Estimated by a model fitted to DFT

formula, functional, remark, work of separation [J/m²]
TbHg(110) (Pm-3m)/TiAl3(112) (I4/mmm) junction, surrogate r²SCAN+rVV10, -, 2.4
CoB(110) (Pnma)/RbHoS2(10-14) (R-3m) junction, surrogate r²SCAN+rVV10, this method failed a lab check: work of separation, 1.4
CrO2(100) (P4_2/mnm)/VP(10-10) (P6_3/mmc) junction, surrogate r²SCAN+rVV10, -, 1.63
LaRhO3(001) (Pnma)/MgAl2O4(110) (Fd-3m) junction, surrogate r²SCAN+rVV10, -, 2.91
Ag(111) (Fm-3m)/TiSi(210) (Pnma) junction, surrogate r²SCAN+rVV10, -, 1.96
P6/mmm ThNi2(10-11) on R-3m RbTbS2(10-11), surrogate r²SCAN+rVV10, this method failed a lab check: work of separation, 1.19
Pm-3m AuZn(111) on Pm-3m Ti3InN(111), surrogate r²SCAN+rVV10, -, 2.87
Pt2Si(112) (I4/mmm)/PdF4(110) (Fdd2) junction, surrogate r²SCAN+rVV10, this method failed a lab check: work of separation, 2.58
ScAl3(110) (Pm-3m)/CoPt(101) (P4/mmm) junction, surrogate r²SCAN+rVV10, -, 3.54
Cr3Si(110) (Pm-3n)/Hf5Si3(10-10) (P6_3/mcm) junction, surrogate r²SCAN+rVV10, -, 4.89
Mg(0001)/NaTaO3(001) (orthorhombic perovskite type), surrogate r²SCAN+rVV10, this method failed a lab check: a work of adhesion's change between two substrates, 0.84
Hf(0001) (P6_3/mmc)/LiTl(110) (Pm-3m) junction, surrogate r²SCAN+rVV10, -, 2.34
I-42d CdGeAs2(101) on Fm-3m KCl(110), surrogate r²SCAN+rVV10, -, 0.39
VB2(10-11) (P6/mmm)/ScTe(10-13) (P6_3/mmc) junction, surrogate r²SCAN+rVV10, -, 2.26
R-3m PtCoO2(0001) on P6/mmm HfB2(0001), surrogate r²SCAN+rVV10, -, 7.43
Ag(001)/Ca-terminated CaZrO3(010) (orthorhombic perovskite type), surrogate r²SCAN+rVV10, this method failed a lab check: a work of adhesion's change between two substrates, 0.81